amorphous Nb44Hf28Ti16Te12 oxide
functional: ML-r2SCAN+rVV10
remark: a learned potential made the glass
tensile modulus: 89 GPa

monolayer ZrNCl on Os(0001)
functional: ML-r2SCAN+rVV10 with HSE06 band edges
remark: this method failed a lab check
n-type Schottky barrier: 0.36 eV

ordered Cs0.5K0.5CaAs in P-4, No. 81
functional: ML-HSE06
electronic part of the relative permittivity (ε_el): 5.39

Y(NO3)3 (yttrium nitrate) in P21/c, No. 14, (100) face, from the bulk band edges
functional: ML-r2SCAN+rVV10
ionization potential (IP): 8.76 eV

BiCo3O8 in P41, No. 76
functional: ML-HSE06
electronic part of the relative permittivity (ε_el): 7.38

K4Na4Pu2Th2F19 in R-3
functional: ML-r2SCAN
estimated bandgap energy: 0.00 eV

C16H8BrClF3NO in P-1
functional: ML-r2SCAN+rVV10
hole mass: 7.8 m0

C4H4CuIN2S in P-1, No. 2
functional: ML-HSE06
estimated bandgap energy: 2.54 eV

W2B(101)/AlGaN2(010) [wurtzite (10-10)] junction, fit 4
functional: ML-r2SCAN+rVV10
remark: this method failed a lab check
work of interfacial separation: 3.03 J/m²

crystalline V3AlN4 on amorphous HfO2 with 2 O/nm² between them
functional: ML-r2SCAN
remark: a learned potential made the glass; this method failed a lab check
effective work function of the metal on the dielectric: 4.44 eV

Na6Tl2Bi in P-62m, No. 189
functional: ML-PBEsol
resistivity ρ at 300 K: 61 uOhm cm

TlAl2PO2(0001) surface in P-3m1, No. 164
functional: ML-r2SCAN
surface energy σ: 0.09 J/m²